Estimates, from a fitted model

# ML-estimated unit-cell parameter a [angstroms]; ML-estimated microhardness [HV]; ML-estimated heat of formation [eV/atom]
CsTmO2 [No. 166]: 3.45 471 -3.03
BaTa4Se11 [No. 182]: 7.8 253 -0.99
K2PdBr6 (potassium hexabromopalladate(IV)) [No. 225]: 10.1 80 -1.12
CaMnF6 [R-3]: 5.54 239 -3.17
TmMo2 [No. 227]: 7.7 533 -0.03
GdNiSi [No. 189]: 5.58 597 -0.80
Yb3ScIn12 [No. 221]: 4.75 118 -0.45
Ba2MgGe2S6O [No. 113]: 10.2 260 -1.60